In place of calculations or measurements, all entries below give a machine-learned model's estimate of what the named method would yield. Some random noise has been added.

In this work, the binding energy (positive if they attract) (between neutral defects) for a defect pair of arsenic at a substitutional site and interstitial tungsten in diamond cubic Si (Fd-3m) at the ML-predicted HSE06 level is 0.24 eV.
The relaxed separation work that ML-predicted r²SCAN assigns to the interface between Cu(111) and Pd₂Si(0001) (Fe2P type) containing 2/3 ML of aluminum (remark: not checked against measurements) is 2.7 J/m^2.
The work of adhesion (energy per area to part the interface into relaxed surfaces, leaving the impurity where the energy is lower) that ML-predicted r²SCAN assigns to CaF₂(111) (fluorite type) covered first with 1.3e15 aluminum atoms per square centimetre and then with Ru(0001) (remark: not checked against measurements) is about 0.42 J/m^2.
Entry for interstitial nitrogen trapped by a monovacancy with four N substituted in its first shell in silicon (Si): ML-predicted HSE06 trap binding energy (last interstitial only, all species neutral, positive if trapped) = 1.2 eV.
For reference, the ML-predicted r²SCAN work of separation (relaxed separated slabs minus the joined interface, per unit area, with the impurity on its preferred side) for the K(110)/Ni₂Si(100) (Co2Si type) interface with nitrogen at a coverage of 0.83 ML (remark: not checked against measurements) is 1.33 J/m^2.
